ML-DFT-r2SCAN gives Pd2Pb4SbAsO13 (Pc, No. 7) a compression modulus of 129 GPa. ML-r2SCAN+rVV10 with HSE06 band edges predicts that P213 CoSi(111)/P42/mnm TiO2(110) (remark: this method failed a lab check) has an n-type SBH of 0.46 eV.